rhombohedral K₂In₃GaCl₇ (R3m, rhombohedral) was studied in ML-r2SCAN+rVV10, where its hole mass equals 4.2 m_e.
triclinic C₃H₁₁N₆O₃PS₂ (P1̄, triclinic) was studied in ML-r2SCAN+rVV10, where its hole mass equals 8.4 m_e.
Within ML-r2SCAN+rVV10, triclinic C₉H₁₀N₄O₂ (P1̄, triclinic) is found to have a hole mass of 7.7 m_e.
trigonal Sn₂GeF₆ (P3̄m1, trigonal) was studied in ML-r²SCAN, where its hole mass equals 2.11 m_e.
Mg2CdZn2S5 (Cmc21) was studied in ML-r²SCAN, where its hole mass equals 1.44 m_e.
Within ML-r²SCAN, trigonal ordered In₀.₅Al₀.₅S (P3m1, trigonal) is found to have a hole mass of 0.65 m_e.
tetragonal CrClTe₂ (P4̄2₁m, tetragonal) was studied in ML-r2SCAN+rVV10, where its hole mass equals 0.98 m_e.
Rb3WF6 (C2/c) was studied in ML-r2SCAN+U+rVV10, where its hole mass equals 31.7 m_e.